These calculated values have been blurred a little, so none is exact.

At the approximate r2SCAN level, the ΔE$_{seg}$ (Si$_{0.5}$Ge$_{0.5}$ bulk → interface) for S in place of Ge or Si at the interface of Si0.5Ge0.5 on Ge(001) (1.55×10¹⁴ per cm²) (remark: the alloy is an ordered stand-in) is -0.02 eV.
[approximate r2SCAN+rVV10 with HSE06 band edges] The valence-band edge of BaTe$_2$ above that of PbZrO$_3$ for I4/mcm BaTe2(101) on Pbam PbZrO3(011) is about 1.3 eV.
If you need the binding energy E$_b$ for E$_F$ at midgap (energy released on pairing) for a Be–Be defect pair (Be$_{C}$–Be$_{C}$) in C (No. 227), approximate HSE06 gives about 0.9 eV.
This section concerns Mg in place of Ga or In at the interface of In0.5Ga0.5As on InP(001) (1.43×10¹⁴ per cm²), whose ΔE$_{seg}$ (In$_{0.5}$Ga$_{0.5}$As bulk → interface) in approximate HSE06 is about 0.07 eV.
Next is diffusion of interstitial S in cuprite Cu$_2$O (neutral, unpaired electrons: 2), where approximate r2SCAN puts the 3D migration barrier at 0.95 eV.
The predicted valence-band edge of Ge$_2$Sb$_2$Te$_5$ above that of InN for Ge$_2$Sb$_2$Te$_5$(0001) grown on InN(0001)A, using approximate r2SCAN+rVV10 with HSE06 band edges, is 1.46 eV.
Checked the approximate HSE06 (VASP, unrelaxed) segregation energy ΔE$_{seg}$ vs. bulk for wide sample 4 of the Si/amorphous Ti$_{0.50}$Si$_{0.50}$ junction with Si replaced by In at site 22 of the film (coordination shell of 8 Ti and 2 Si) and got about -0.69 eV.
For the Ru(10$\bar{1}$1)/monolayer SnSe junction (remark: the sheet didn't stay whole; this method failed a lab check: a barrier's change between two contacts, against spectra), we find the approximate r2SCAN+rVV10 with HSE06 band edges E$_c$ − E$_F$ at the interface to be about 0.3 eV.
Next is an O–O defect pair (O$_{P}$–O$_{P}$) in zinc-blende GaP (remark: the host may rearrange around O_P–O_P(0)), where approximate HSE06 puts the binding energy E$_b$ for neutral pair from neutral constituents (energy released on pairing) at 1.85 eV.
Result for an orthorhombic Ag3AsS4(110)/cubic K2PtCl6(100) junction, approximate r2SCAN+rVV10 with HSE06 band edges level, conduction-band edge of Ag$_3$AsS$_4$ above that of K$_2$PtCl$_6$: about -0.53 eV.
In the approximate r2SCAN description of the Cd-on-Al or Cd-on-Ga substitutional defect at the interface of Al$_{0.25}$Ga$_{0.75}$As on (001) GaAs (sheet concentration of 1.56×10¹⁴ atoms/cm²), the ΔE for solute transfer (bulk GaAs → bulk Al$_{0.25}$Ga$_{0.75}$As) is -0.02 eV.
We report the approximate HSE06 (VASP, unrelaxed, k points: 2, spin orbit: False) segregation energy ΔE$_{seg}$ vs. bulk for a-Ti$_{0.50}$Si$_{0.50}$/Si contact sample #4 with Si-site Sb in the film (site #1, neighbors 1 × Ti, 3 × Si) as -0.71 eV.
Modelling a C–Si defect pair (C$_{N}$–Si$_{Al}$) in wurtzite AlN (No. 186) with approximate PBE0, one finds that the (+1/0) defect level above the top of the valence band is 1.66 eV.
The approximate r2SCAN result for the valence-band edge of In$_{0.5}$Ga$_{0.5}$P above that of GaAs of the junction between the In$_{0.5}$Ga$_{0.5}$P layer and the underlying (001)-oriented GaAs is about -0.16 eV.
We report the approximate HSE06 + spin-orbit coupling conduction-band edge of CdS above that of GaAs$_{0.125}$P$_{0.4375}$Sb$_{0.4375}$ for the interface of GaAs$_{0.125}$P$_{0.4375}$Sb$_{0.4375}$ with CdS on InP(110) (remark: this method failed a lab check: barrier for electrons) as about -0.5 eV.
Applied to C$_{49}$-TiSi$_2$ on top of Si(001), with interfacial Zn (remark: this method failed its lab check), approximate r2SCAN with HSE06 band edges gives the E$_c$ − E$_F$ at the interface as 0.59 eV.
The approximate r2SCAN+rVV10 with HSE06 band edges result for the conduction-band edge of Pb$_3$O$_4$ above that of MoSe$_2$ of Pb$_3$O$_4$(110) grown on MoSe$_2$(0001) is about 0.0 eV.
